Machine-learning estimates, not calculations

Cmcm CrB(111) on P-6m2 InSe(0001) by ML-estimated r2SCAN+rVV10 (remark: this method failed a lab check: work of separation) -> work of separation 0.63 J/m2
Pt(111) on top of Nb3Sn(100) by ML-estimated r2SCAN+rVV10 -> work of separation 5.03 J/m2
NbTe4(100) on top of Co2FeAl(110) by ML-estimated r2SCAN+rVV10 -> work of separation 1.49 J/m2
I4/mmm Pa(110) on I4/mcm Mo5Si3(101) by ML-estimated r2SCAN+rVV10 -> work of separation 4.33 J/m2
V2GaC(0001) on top of TiSi2(111) (Fddd) by ML-estimated r2SCAN+rVV10 -> work of separation 4.04 J/m2
Fm-3m Co(111) on Pm-3m ScRh3(100) by ML-estimated r2SCAN+rVV10 -> work of separation 4.19 J/m2
Au(110) on top of BaZrO3(110) by ML-estimated r2SCAN+rVV10 (remark: this method failed a lab check: work of separation) -> work of separation 1.07 J/m2
P63/mmc Tm(0001) on R32 Ni3S2(10-11) by ML-estimated r2SCAN+rVV10 -> work of separation 3.52 J/m2
Ta(110) on top of 4H SiC(10-10) by ML-estimated r2SCAN+rVV10 (remark: this method failed a lab check: work of separation) -> work of separation 3.91 J/m2
Pbca HfO2(001) on Fm-3m Li3Sb(110) by ML-estimated r2SCAN+rVV10 -> work of separation 1.36 J/m2
CuInSe2(101) on top of TlSe(100) by ML-estimated r2SCAN+rVV10 -> work of separation 0.48 J/m2
NbIr3(110) on top of ZrGe(001) by ML-estimated r2SCAN+rVV10 -> work of separation 4.12 J/m2
Mo3Te4(10-11) on top of ZrN(100) by ML-estimated r2SCAN+rVV10 -> work of separation 1.48 J/m2
AgAlO2(10-10) on top of ZnSe(110) by ML-estimated r2SCAN+rVV10 -> work of separation 0.57 J/m2
InTe(110) on top of CuAlS2(110) by ML-estimated r2SCAN+rVV10 (remark: this method failed a lab check: work of separation) -> work of separation 0.59 J/m2
Cu3Al(100) on top of TiRe(111) by ML-estimated r2SCAN+rVV10 -> work of separation 3.89 J/m2